Machine-learning estimates, not calculations

Compound	System	Theory	Complex binding energy, Sc_Hf(-1) + W_Hf(-6) → Sc_Hf–W_Hf(-7) [eV]
ferroelectric orthorhombic HfO2	Sc-on-Hf substitution as a nearest neighbour of W occupying one Hf site	ML-estimated HSE06	-0.64